Predictions of a model fitted to DFT for materials that may not exist (not calculations):

- orthorhombic RbLuMnTe3 (rubidium lutetium manganese telluride) (space group Cmcm, #63): ML-r²SCAN+rVV10 estimated direct band gap 1.71 eV
- tetragonal Ga3YP4 (gallium yttrium phosphide) (space group I-42m, #121): ML-r²SCAN maximum thickness-shear-mode (TSM) coupling coefficient k² 3.1 %
- tetragonal Ta6CuRu15O43 (tantalum copper ruthenium oxide) (space group I4/mmm, #139): ML-r²SCAN largest atomic magnetic moment 0.90 μB
- TbRh2Sn2 (space group I4/mmm): ML-r²SCAN negative of the ratio of the real to the imaginary part of the permittivity at 633 nm 0.08